Estimates, from a fitted model

The room-temperature ML-estimated incompressibility in GaNdSe$_3$ is 54 GPa.
The room-temperature ML-estimated incompressibility in AlTi$_3$N$_2$ is 177 GPa.
The room-temperature ML-estimated incompressibility in AlNaGe$_2$O$_6$ [#15] is 138 GPa.
The room-temperature ML-estimated incompressibility in Sc$_2$Cs$_4$Se$_5$ is 16.9 GPa.
The room-temperature ML-estimated incompressibility in CaH is 27.4 GPa.
The room-temperature ML-estimated incompressibility in Er$_2$Cr$_{0.5}$Fe$_{0.5}$B$_2$Rh$_5$ is 96 GPa.
The room-temperature ML-estimated incompressibility in Cd$_{0.76}$Fe$_{0.24}$S is 61 GPa.
The room-temperature ML-estimated incompressibility in holmium monoxide (HoO) is 136 GPa.